Surrogate-model predictions

| Formula | Space group | System | Functional | Migration energy [eV] |
|---|---|---|---|---|
| ZnS | F-43m | interstitial Ru diffusion, zinc-blende, charge +2 | ML-predicted r2SCAN | 1.27 |
| Al2O3 | - | interstitial Fe atom, q = +2, θ-phase | ML-r2SCAN | 0.58 |